Rough figures, taken from calculations and perturbed at random.

If approximate HSE06 is used for a nearest-neighbor S(Ge)–Sn(Ge) pair in Ge, the resulting binding energy (positive if they attract) (between neutral defects) is 0.58 eV.
Approximate HSE06 binding energy (positive if they attract) (between neutral defects) for a nearest-neighbor O(F)–Y(Ca) pair in CaF2 (Fm-3m): 5.63 eV.
With exchange and correlation described by approximate HSE06, the binding energy (positive if they attract) (between neutral defects) for a nearest-neighbor Sn(Zn)–V(Zn) pair in ZnO is about 5.63 eV.
What does approximate HSE06 give for the binding energy (positive if they attract) (between neutral defects) of a nearest-neighbor Cu(Zn)–Na(Zn) pair in ZnO (remark: a level of Na_Zn may be missing)? about 1.0 eV.
Evaluating the binding energy (positive if they attract) (between neutral defects) for Be on B's site next to C on B's site in h-BN (P63/mmc) with approximate HSE06 gives 4.05 eV.
Within the approximate HSE06 approximation, the binding energy (positive if they attract) (between neutral defects) for a nearest-neighbor P(In)–Si(In) pair in InP takes the value 0.81 eV.
In approximate HSE06, the binding energy (positive if they attract) (between neutral defects) associated with a nearest-neighbor C(O)–Y(Al) pair in alpha-Al2O3 is about 0.83 eV.
Checked the approximate HSE06 binding energy (positive if they attract) (between neutral defects) for C on O's site next to interstitial Na in alpha-quartz SiO2 (P3221) and got 3.91 eV.
Next is a nearest-neighbor Be(Ga)–H(i) pair in GaN, where approximate HSE06 puts the binding energy (positive if they attract) (between neutral defects) at 5.18 eV.
